# Properties predicted by machine learning for known or invented materials (not first-principles results)

| Formula | Symmetry | Functional | Width of hyperbolic range [eV] |
|---|---|---|---|
| ScNbIn | P4/mbm | ML-DFT (r2SCAN) | 0.00 |
| Mg8In2Sb | C2/m | ML-DFT (r2SCAN) | 0.00 |
| InPd6Cu2 | P4_2/mnm | ML-DFT (r2SCAN) | 0.00 |
| LaRhZn2 | R-3m | ML-DFT (r2SCAN) | 0.00 |
| YIr3Rh9 | R32 | ML-DFT (r2SCAN) | 0.00 |
| Sc2SnAs | Cmcm | ML-DFT (r2SCAN) | 0.00 |
| OMn2Zn3 | Cmcm | ML-DFT (r2SCAN) | 0.00 |
| ThTe2S | Cmcm | ML-r²SCAN+rVV10 | 1.40 |